Estimated by a model fitted to DFT

Within ML-r²SCAN+rVV10, I4/mcm Cr5B3(001) on I4/mmm In(110) is found to have a work of separation of 3.16 J/m².

a film of tetragonal TiAl(101) on cubic ScPt3(111) was studied in ML-r²SCAN+rVV10, where its work of separation equals 4.8 J/m².